Output of a DFT surrogate for real and hypothetical materials (not first-principles results):

At the ML-r2SCAN+rVV10 with HSE06 band edges level, a N-for-S substitution (N_S) in WSiS4 in P-6m2, hexagonal (remark: further charges may be stable) shows a transition level below conduction band (0/-1) of 1.23 eV.
According to ML-r2SCAN with HSE06 band edges, Ta on Ag's site in Ta3VAg28O24 in R3 (remark: further charges may be stable) has a transition level below conduction band (0/-1) of 0.01 eV.
At the ML-r2SCAN with HSE06 band edges level, a K-for-Ba substitution (K_Ba) in BaCu2SnS4 in P3_121, trigonal (remark: further charges may be stable) shows a transition level below conduction band (0/-1) of 1.58 eV.
At the ML-HSE06 level, an Al-for-Ti substitution (Al_Ti) in Ca2TiO4 in Pnma, orthorhombic (remark: further charges may be stable) shows a transition level below conduction band (0/-1) of 4.23 eV.
At the ML-r2SCAN+rVV10 with HSE06 band edges level, Mg on Ga's site in CsZn2GaTe4 in I-42m (remark: further charges may be stable) shows a transition level below conduction band (0/-1) of 1.79 eV.
According to ML-r2SCAN with HSE06 band edges, a Mg-for-In substitution (Mg_In) in ZrAuIn in F-43m, cubic (remark: further charges may be stable) has a transition level below conduction band (0/-1) of 0.58 eV.
According to ML-r2SCAN+rVV10 with HSE06 band edges, a N-for-Te substitution (N_Te) in ordered ZnTe0.25Se0.75 in R3m, rhombohedral (remark: further charges may be stable) has a transition level below conduction band (0/-1) of 1.41 eV.
According to ML-DD-RSH-CAM, the S vacancy (V_S) in ordered BeSe0.25S0.75 in Pmn2_1, orthorhombic (remark: further charges may be stable) has a transition level below conduction band (0/-1) of 0.66 eV.